Approximate values from a learned model for possibly hypothetical materials (not simulated directly)

* Rb8Sr23CrO32 in Pmmm: ML-PBE0 ΔH<sub>f</sub> -2.36 eV atom⁻¹
* Li<sub>15</sub>B<sub>20</sub>P<sub>2</sub>N<sub>3</sub>O<sub>30</sub> in Cc, monoclinic: ML-r2SCAN effective mass of holes 4.3 m_e
* Bi dissolved in Pd at 400 K: ML-r2SCAN free energy change per solute atom on segregation from the bulk to grain boundaries -0.46 eV
* strontium magnesium pyrophosphate in P-1, triclinic: ML-r2SCAN static relative permittivity 8.3
* Ni<sub>2</sub>GaAlS<sub>5</sub> in R3m, rhombohedral: ML-r2SCAN+rVV10 conduction-band effective mass 1.09 m_e
* tantalum hemicarbide (01-11)/cadmium germanium arsenide (100): ML-r2SCAN+rVV10 (remark: this method failed a lab check) W<sub>sep</sub> 2.20 J m⁻²
* Y<sub>3</sub>Mg<sub>4</sub>SnRh<sub>4</sub>Au<sub>8</sub> in Pm, monoclinic: ML-r2SCAN ΔH<sub>f</sub> -0.67 eV atom⁻¹
* TlCa<sub>3</sub>InTe<sub>4</sub>(0001) surface in P3m1, trigonal: ML-r2SCAN+rVV10 ionization potential 4.06 eV
* Ba<sub>3</sub>SnGe<sub>2</sub>O<sub>8</sub> in P-3m1, trigonal, O self-interstitial (O<sub>i</sub>): ML-HSE06 (remark: further charges may be stable) charge-state transition level (-1/0) referenced to the VBM 1.27 eV
* Ti<sub>2</sub>Ta<sub>3</sub>Ni<sub>13</sub>Sb<sub>2</sub> in P-4m2, tetragonal: ML-r2SCAN rigidity modulus 63 GPa
* copper (001) in contact with indium oxide (0001) (corundum type): ML-r2SCAN+rVV10 with HSE06 band edges barrier height Φ<sub>Bn</sub> -0.30 eV
* TaPd<sub>6</sub>Ag(1 1 1) surface in P4/mmm, tetragonal: ML-r2SCAN vacuum work function 4.61 eV
* Na<sub>2</sub>Zr<sub>2</sub>Ti<sub>2</sub>O<sub>9</sub> in P-3c1, trigonal: ML-r2SCAN bulk modulus K 104 GPa
* Ca<sub>2</sub>AuGe in P2<sub>1</sub>/m, monoclinic: ML-r2SCAN rigidity modulus 25.9 GPa
* monolayer GeSe on TiC(100): ML-r2SCAN+rVV10 ideal work of separation (unrelaxed) 0.90 J m⁻²
* Ca<sub>4</sub>Rh<sub>7</sub>Sn<sub>6</sub>(3 1 0) surface in Im-3m, cubic: ML-r2SCAN ΔE_O* (r2SCAN) -0.87 eV